Estimated by a model fitted to DFT

{"compound": "rock salt TaC", "system": "diffusion of the Br_C-V_C complex", "method": "ML-estimated r2SCAN", "migration barrier [eV]": 3.74}
{"compound": "β-Ga2O3", "system": "diffusion of the W_Ga-V_Ga complex, q=0", "method": "ML-predicted HSE06", "migration barrier [eV]": 2.86}
{"compound": "Si", "system": "interstitial Al diffusion, q=-1", "method": "ML-estimated HSE06", "migration barrier [eV]": 1.09}
{"compound": "α-quartz GeO2", "system": "interstitial Ag diffusion, q=+2", "method": "estimated HSE06", "migration barrier [eV]": 0.24}
{"compound": "zircon-type HfSiO4", "system": "interstitial Ar diffusion, q=0", "method": "ML-estimated r2SCAN", "migration barrier [eV]": 0.18}
{"compound": "4H-SiC", "system": "diffusion of the Sc_Si-V_Si complex, q=-2", "method": "ML-HSE06", "migration barrier [eV]": 3.49}
{"compound": "Y3Al5O12", "space_group": "Ia-3d", "system": "Ni migration by the interstitial mechanism, garnet, charge +3", "method": "ML-r2SCAN", "migration barrier [eV]": 0.93}
{"compound": "ZnTe", "space_group": "F-43m", "system": "Ag migration by the vacancy mechanism, zinc-blende, on Zn's site, paired with a vacancy of Zn, charge -3", "method": "estimated r2SCAN", "migration barrier [eV]": 1.29}
{"compound": "diamond-cubic C", "system": "diffusion of the Si_C-V_C complex, q=+2", "method": "estimated r2SCAN", "migration barrier [eV]": 8.46}
{"compound": "indium phosphide InP", "system": "interstitial W diffusion, q=+2", "method": "ML-predicted r2SCAN", "migration barrier [eV]": 1.26}
{"compound": "zinc oxide ZnO", "system": "interstitial Ti diffusion, q=+3", "method": "estimated HSE06", "migration barrier [eV]": 1.27}
{"compound": "θ-Al2O3", "system": "interstitial Mn diffusion, q=+3", "method": "surrogate r2SCAN", "migration barrier [eV]": 1}
{"compound": "YF3", "space_group": "Pnma", "system": "O migration by the vacancy mechanism, orthorhombic, on F's site, paired with a vacancy of F, charge -2", "method": "estimated HSE06", "migration barrier [eV]": 1.58}
{"compound": "CaF2", "space_group": "Fm-3m", "system": "S migration by the interstitial mechanism, fluorite-type, charge 0", "method": "estimated r2SCAN", "migration barrier [eV]": 0.76}
{"compound": "AlAs", "space_group": "F-43m", "system": "Ca migration by the interstitial mechanism, zinc-blende, charge +2", "method": "surrogate r2SCAN", "migration barrier [eV]": 1.52}
{"compound": "TiO2", "space_group": "I41/amd", "system": "F migration by the interstitial mechanism, anatase, charge +1", "method": "ML-HSE06", "migration barrier [eV]": 1.98}
{"compound": "Ag", "system": "diffusion of the Au_Ag-V_Ag complex", "method": "surrogate r2SCAN", "migration barrier [eV]": 0.69}
{"compound": "GaP", "space_group": "F-43m", "system": "As migration by the interstitial mechanism, zinc-blende, charge 0", "method": "ML-predicted r2SCAN", "migration barrier [eV]": 0.57}
{"compound": "AlN", "space_group": "P63mc", "system": "Mo migration by the vacancy mechanism, wurtzite, on Al's site, paired with a vacancy of Al, charge 0", "method": "ML-predicted r2SCAN", "migration barrier [eV]": 3.06}
{"compound": "rutile SnO2", "system": "diffusion of the As_Sn-V_Sn complex, q=-3", "method": "surrogate HSE06", "migration barrier [eV]": 2.65}
{"compound": "rhombohedral LaAlO3", "system": "interstitial N diffusion, q=-3", "method": "ML-r2SCAN", "migration barrier [eV]": 1.71}
{"compound": "ordered zinc blende SiGe", "system": "interstitial Cu diffusion, q=-1", "method": "surrogate r2SCAN", "migration barrier [eV]": 0.62}
{"compound": "tetragonal ZrO2", "system": "interstitial Pt diffusion, q=+4", "method": "ML-r2SCAN", "migration barrier [eV]": 2.37}
{"compound": "rhombohedral LiTaO3", "system": "interstitial Ga diffusion, q=+1", "method": "ML-predicted r2SCAN", "migration barrier [eV]": 1.23}